ML estimates for real and hypothetical materials (not first-principles results).

film of InSe(0001) (P6_3/mmc) on NaLuS2(10-11)
functional: ML-r2SCAN+rVV10 with HSE06 band edges
valence band offset of InSe with respect to NaLuS2: 0.1 eV

La3Ru2Zn9 (space group Immm), (011) surface
functional: an ML model of the study of adsorption in HSE06 (starting from r2SCAN's structures)
hydrogen adsorption energy calculated with the HSE06 hybrid functional: -0.7 eV